According to ML-r2SCAN with HSE06 band edges, AlP (001) with a LuSi overlayer (remark: this method failed a lab check) has an electron barrier of 0.4 eV.
At the ML-r2SCAN with HSE06 band edges level, 4H-SiC (0001) with an AgZn overlayer (remark: this method failed a lab check) shows an electron barrier of 1.5 eV.